Learned estimates of DFT results (not simulated directly).

Compound, Symmetry, Method, Remark, ω_max(Γ) [1/cm]
tetragonal Mn₈Si, I4/mmm, ML-r2SCAN, without LO-TO splitting, 304
Y2NiSiO6, I41/acd, ML-r2SCAN+U, without LO-TO splitting, 911
tetragonal ordered Mg₀.₈₇₅Zn₀.₁₂₅SnSe₃, P4̄m2, ML-HSEsol, without LO-TO splitting, 302
orthorhombic ordered Zn₀.₅Cd₁.₅Cu₃O₅, Immm, ML-r2SCAN, without LO-TO splitting, 581
MgIn2SnP4, I-4, ML-r2SCAN, without LO-TO splitting, 362
monoclinic FeNi₁₉O₂₀, C2/c, ML-r2SCAN+U, without LO-TO splitting, 551
monoclinic TlHfO₄, C2/m, ML-r2SCAN+U, without LO-TO splitting, 898
orthorhombic Y₂La₆TeS₃O₈, Pbcn, ML-r2SCAN, without LO-TO splitting, 584